PdMg₂Sc (F4̄3m) was studied in ML-r2SCAN, where its wavelength (dip in reflectance) equals 517 nm.
Within ML-DD-r2SCANH, K3ScF6 (R3) is found to have an excess of the least direct gap over the band gap by DD-r2SCANH of 0.01 eV.
Within ML-r2SCAN+U and HSE06, LiCrSiO4 (P4122) is found to have an electronic polarisability of 7 Å³ per formula unit.
Within ML-r2SCAN, GaZnAsS (Pmm2) (evaluated at temperature T = 300 K) is found to have a heat capacity weighted anharmonic linewidth percent of frequency of 1.0.